Ti2Co3Si (P6_3/mmc, no. 194), (10-10) face | ML-BEEF-vdW, on RPBE's structures | OH adsorption energy (BEEF-vdW) -2.0 eV
non-crystalline strontium aluminum oxide (Sr0.73Al0.27O1.135) | ML-r²SCAN+rVV10 (remark: a learned potential made the glass) | formation energy E_f -3.1 eV atom⁻¹